cubic ZnS (110)/PbSe (100) heterostructure | ML-r2SCAN+rVV10 with HSE06 band edges | barrier height for holes going from ZnS to PbSe -1.48 eV
niobium titanium tin oxide (Nb4Ti3SnO14) [R-3m, #166] | ML-HSE06 | predicted band gap Eg 0.83 eV
C12H24Cl4CuN6O8Se2 [P-1, #2] | ML-r2SCAN+rVV10 | formation energy -0.41 eV atom⁻¹
PtSb (10-11) contact on Pr2O2Te (102) | ML-r2SCAN+rVV10 with HSE06 band edges (remark: this method failed a lab check; 4f levels left out) | n-type Schottky barrier 1.61 eV
Au2 F5 Ni2 O3 [P3m1, #156] | ML-r2SCAN+U | modulus of rigidity 30.6 GPa
Cu3Se2 on Si(001) | ML-r2SCAN | interface energy E_int 0.40 J/m^2
Cr2 O11 Sb2 [R32, #155] | ML-r2SCAN+U+rVV10 | modulus of rigidity 25.4 GPa
Zr10ReSb5 [I422], (100) surface | ML-r2SCAN+rVV10 | surface formation energy 1.60 J/m^2
PtIn2 (111) contact on MgPdF6 (21-3-2) | ML-r2SCAN+rVV10 with HSE06 band edges (remark: this method failed a lab check) | n-type Schottky barrier 0.78 eV
bismuth aluminum sulfide (BiAlS3) [P2_1/c, #14], vacancy on the bismuth sublattice, under the most favorable growth conditions for the defect | ML-r2SCAN+rVV10 with HSE06 band edges (remark: further charges may be stable) | formation energy for EF in the middle of the band gap 1.26 eV
magnesium beryllium tin phosphide (MgBeSn2P4) [I-4, #82], palladium atom occupying a phosphorus lattice site | ML-HSE06 (remark: further charges may be stable) | (0/-1) thermodynamic transition level above the valence band edge 1.00 eV
Nb4Ni3B2 [P-62m] | ML-r2SCAN | predicted band gap Eg 0.00 eV
Ca-Al-Zn-Cu compound CaAl7Zn8Cu17 [C2/m, #12] | ML-r2SCAN | intraband plasma frequency 5.71 eV
In (101)/1L PdSe2 junction | ML-r2SCAN+rVV10 with HSE06 band edges (remark: this method failed a lab check) | n-type Schottky barrier 0.61 eV
K1 Mn2 Rb3 Si2 Te8 [P4/m, #83] | ML-HSE06 | predicted band gap Eg 1.95 eV
amorphous AsTaO5 on Si | ML-r2SCAN with hybrid band edges (remark: a learned potential made the glass; this method failed a lab check) | conduction band offset (AsTaO5 minus Si) 0.88 eV
Cd1 Cu16 Se32 Si8 Sr7 [C2, #5] | ML-r2SCANh | predicted band gap Eg 1.92 eV
Ta2GaC (0001)/Ge (111) | ML-r2SCAN+rVV10 (remark: this method failed a lab check) | separation work 3.40 J/m^2
MnTe (10-10)/MgTe2 (110) | ML-r2SCAN+rVV10 (remark: this method failed a lab check) | separation work 0.58 J/m^2
Ag7ZnF12 [R-3] | ML-r2SCAN | formation energy -1.39 eV atom⁻¹
β-Ga2O3 (-201)–TiPdGe interface | ML-r2SCAN | interface energy E_int -1.32 J/m^2
Sb2Se3 (100)/Cu2HgGeS4 (110) heterostructure | ML-r2SCAN+rVV10 with HSE06 band edges | barrier height for holes going from Sb2Se3 to Cu2HgGeS4 -0.23 eV
K0.5Ag0.5NbO3/Sr0.5Pb0.5Sn0.25Ti0.75O3 on SrTiO3(001) | an ML model of a dielectric-dependent hybrid + spin-orbit coupling (remark: this method failed a lab check) | barrier height for holes going from K0.5Ag0.5NbO3 to Sr0.5Pb0.5Sn0.25Ti0.75O3 -0.47 eV
potassium barium nickel fluoride (KBa2Ni2F11) [I4/mmm, #139] | ML-HSE06 | predicted band gap Eg 3.23 eV